# Estimates from a network trained on simulations for materials that may not exist (not first-principles results)

With ML-r2SCAN meta-GGA, we obtain for MgSiIrCu (I-4m2) a shear modulus μ of 57 GPa.
Calculations on a-La-Hf-O-N (cation ratio La:Hf = 71:29, N/(N+O) = 0.59) with ML-r2SCAN with HSE06's shift (remark: a learned potential made the glass; this method failed a lab check) yield an estimated Tauc gap of 2.78 eV.
With ML-r2SCAN meta-GGA, we obtain for Ac4Be3O9 (R3) a valence-band hole effective mass of 3.9 m₀.
With ML-r2SCAN+rVV10 with HSE06 band edges, we obtain for Ru7B3(10-10) on La2SiO5(100) (remark: this method failed a lab check) an n-type SBH of 2.69 eV.